Surrogate-model predictions

When Sb in interstitial configuration with charge -1 in ZrO2 (P42/nmc) (tetragonal) is calculated with ML-predicted HSE06, the kinetic barrier to long-range diffusion is 0.94 eV.

When vacancy-mediated Re diffusion in BAs (F-43m) (zinc-blende, on B's site, paired with a vacancy of B, charge -1) is calculated with surrogate r2SCAN, the hopping barrier for long-range diffusion is 3.66 eV.

When Br migration by the vacancy mechanism in SnO2 (P42/mnm) (rutile, on O's site, paired with a vacancy of O, charge +1) is calculated with ML-estimated r2SCAN, the activation energy for migration is 2.95 eV.

We ran ML-predicted HSE06 on interstitial Pt atoms, q = +1 in GaSb (F-43m) (zinc-blende) and found that its diffusion barrier is 0.45 eV.

We ran ML-HSE06 on the Zr interstitial carrying total charge +4 in Y3Al5O12 (garnet) and found that its energy barrier for diffusion (excluding formation) is 1.62 eV.

When the +3 state of interstitially diffusing Sb in GaP (zinc-blende) is calculated with estimated HSE06, the migration barrier is 1.61 eV.

We ran estimated r2SCAN on P(Cu) diffusing via V(Cu) in Cu (fcc) and found that its migration enthalpy is 0.88 eV.

When interstitially diffusing Ti, q = 0 in HfO2 (P21/c) (monoclinic) is calculated with ML-HSE06, the migration barrier is 2.61 eV.